Approximate values: calculated results with some random noise added.

The short answer is that the approximate HSE 3D migration barrier for V_Cd-mediated Be_Cd diffusion in cadmium telluride (doubly negative) (remark: The lowest form's or the saddle's largest moves, in the smaller cell and then in HSE06, add up to over 0.8 Å, so HSE06's value is less sure) is 1.3 eV.
For reference, the approximate HSE E_bind (energy cost of separating the pair) for F_O′ + Ga_Al× → (F_O-Ga_Al)′ for the (Ga_Al + F_O) complex in theta-aluminum oxide (C2/m) is about 1.7 eV.
Question: For In substituting for Si at the interface between GaP and the Si(001) substrate (1.69×10¹⁴ per cm²), what is the E(impurity at interface) − E(impurity in bulk Si) in approximate HSE? Answer: about -0.95 eV.
If you need the barrier height for electrons going from ZrO₂ to CdP₂ for orthorhombic CdP₂(100)/cubic ZrO₂(110), approximate r2SCAN+rVV10 with HSE06 band edges gives about -0.3 eV.
